Machine-learning estimates, not calculations

Within ML-r2SCAN, As on interstitial sites in charge state +1 in polar orthorhombic HfO2 is found to have a migration barrier of 1.32 eV.
The nearest-neighbour pair of an extra N atom between lattice sites and Li at an interstitial site in rutile GeO2 (space group P42/mnm) was studied in ML-HSE06, where its binding energy with pair and constituents neutral equals 2.35 eV.